Surrogate-model predictions

According to ML-HSE06, yttrium substituting for hafnium beside a sulfur atom occupying an oxygen site in monoclinic HfO2 (remark: shallow levels aren't counted) has a transition level for -1/-2 relative to the VBM of 5.67 eV.

According to estimated HSE06, tungsten in place of one calcium atom beside a Cu_Ca substitution in fluorite CaF2 (remark: shallow levels aren't counted) has a location of ε(+2/+1) above the valence band edge of 2.8 eV.

At the surrogate HSE06 level, a single Sn atom replacing Zr next to interstitial Cu in monoclinic ZrO2 (P21/c) (remark: shallow levels aren't counted) shows a E(+3/+2) − E_VBM of 0.54 eV.

According to ML-estimated HSE06, Mo at a Zn site paired with interstitial H in zinc-blende ZnS (remark: shallow levels aren't counted) has a 0/-1 ionization level above the VBM of 2.54 eV.